# Machine-learning estimates for possibly hypothetical materials

ML-r²SCAN and r²SCAN+rVV10 run on triclinic AgPS5Ti (space group P-1, #2) finished: static ε_r = 13.5
ML-HSEsol run on Cr4Ti5PdO18 (space group P-1) finished: static ε_r = 27.9
ML-r2SCAN run on orthorhombic AgInMg2S4 (space group Pmn2_1, #31) finished: static ε_r = 7.5
ML-r2SCAN run on trigonal As2GaGe2InSi2 (space group P312, #149) finished: static ε_r = 14.9